Calculated results with some random noise added

cubic Y2O3 (Ia-3), Ca_Y–N_O complex by approximate DFT-HSE06 -> binding energy (positive if they attract) (Fermi level at mid-gap) -0.96 eV
low quartz (SiO2), Zr_Si–F_i complex by approximate DFT-HSE06 (remark: Zr_Si–F_i can rearrange into a lower defect) -> transition level above valence band (0/-1) 2.18 eV
GaSb (F-43m), Sn migration by the vacancy mechanism, zinc-blende, on Ga's site, paired with a vacancy of Ga, charge -2 by approximate DFT-r2SCAN -> migration barrier (in all three dimensions) 1.65 eV
cuprite Cu2O (Pn-3m), interstitial Zn (Zn_i) diffusion, q=+2 by approximate DFT-r2SCAN (remark: In r2SCAN a form with the displaced host atom further from the guest, or the host further rearranged, lies up to 0.1 eV below the lowest compact form; The lowest form's or the saddle's largest moves, in the smaller cell and then in HSE06, add up to over 0.8 Å, so HSE06's value is less sure) -> migration barrier (in all three dimensions) 0.14 eV
α-Al2O3 (R-3c), Hf on Al's site next to Zn on Al's site by approximate DFT-HSE06 (remark: Hf_Al–Zn_Al(-2) is lower with its parts further apart) -> transition level below conduction band (-1/-2) 0.31 eV
wurtzite AlN (P6_3mc), vacancy-mediated La diffusion on the Al sublattice, q=-3 by approximate DFT-r2SCAN -> migration barrier (within the (0 0 1) plane) 3.22 eV
beta-Si3N4, C_N–P_Si complex by approximate DFT-HSE06 -> binding energy (positive if they attract) (Fermi level at mid-gap) 1.33 eV
h-BN (P63/mmc), B on N's site by approximate DFT-HSE06 -> transition level above valence band (-1/-2) 4.63 eV
4H-SiC (P63mc), F on C's site next to a vacancy of C by approximate DFT-HSE06 -> transition level above valence band (0/-1) 2.36 eV
2H-WS2, N_S–Nb_W complex by approximate DFT-HSE06 -> transition level above valence band (-1/-2) 0.55 eV
monoclinic HfO2 (P2_1/c), H_i–H_i complex by approximate DFT-HSE06 -> transition level above valence band (0/-2) 4.34 eV
monoclinic Ga2O3, In_Ga–Zn_Ga complex by approximate DFT-HSE06 -> binding energy (positive if they attract) (In_Ga(0) + Zn_Ga(+1) → In_Ga–Zn_Ga(+1)) 0.18 eV